Machine-learning estimates, not calculations

Crystal & Symmetry & System & Method & Binding energy (positive if they attract) (Fermi level at the conduction band's bottom) [eV] \\
\hline
bixbyite In$_{2}$O$_{3}$ & Ia-3 & La–Na defect pair ($\mathrm{La_{In}}$–$\mathrm{Na_{i}}$) & ML-estimated HSE & 0.08 \\